Surrogate-model predictions

P63/m Nb3Se4(10-10) on I-42d CuGaSe2(101) by surrogate r2SCAN+rVV10 (remark: this method failed a lab check: work of separation) => work of separation (WoS) 0.92 J/m^2
rutile ruthenium dioxide (101)/cubic LaZn (111) by surrogate r2SCAN+rVV10 => work of separation (WoS) 5.36 J/m^2
tetragonal bismuth oxyiodide (001)/tetragonal copper tungsten sulfide (001) by surrogate r2SCAN+rVV10 => work of separation (WoS) 0.26 J/m^2
tetragonal molybdenum disilicide (001)/pyrite-type palladium diantimonide (110) by surrogate r2SCAN+rVV10 => work of separation (WoS) 2.11 J/m^2